Estimated by a model fitted to DFT

Formula & Theory & Remark & Interfacial work of separation [J/m^2] \\
\hline
Fm$\bar{3}$m Ag(110)/I4$_{1}$/amd MoB(001) stack & ML-predicted r2SCAN+rVV10 & - & 2.25 \\
R-3m Sb(0001) on I4/mmm NbPd3(101) & ML-predicted r2SCAN+rVV10 & - & 2.95 \\
F-43m BeS(100) on I222 Ag2BaSnS4(001) & ML-predicted r2SCAN+rVV10 & - & 1.13 \\
P4$_{2}$/mnm MoO$_{2}$(101)/R$\bar{3}$c Cr$_{2}$O$_{3}$(01$\bar{1}$2) stack & ML-predicted r2SCAN+rVV10 & this method failed a lab check: work of separation & 3.4 \\
I4$_{1}$/amd Mo$_{2}$N(001)/Pm$\bar{3}$m BaSnO$_{3}$(110) stack & ML-predicted r2SCAN+rVV10 & this method failed a lab check: work of separation & 2.48 \\
Pm$\bar{3}$m CoGa(110)/Fm$\bar{3}$m Li$_{2}$S(111) stack & ML-predicted r2SCAN+rVV10 & this method failed a lab check: work of separation & 0.49 \\
Co(0001)/Ti-terminated Ti$_{3}$SiC$_{2}$(0001) (312 MAX type) & ML-predicted r2SCAN+rVV10 & this method has passed no lab check, and failed one on pairs that react & 4.85 \\
P6$_{3}$/mcm Y$_{5}$Ge$_{3}$(10$\bar{1}$0)/P6$_{3}$/mmc V$_{2}$GaC(10$\bar{1}$0) stack & ML-predicted r2SCAN+rVV10 & - & 2.06 \\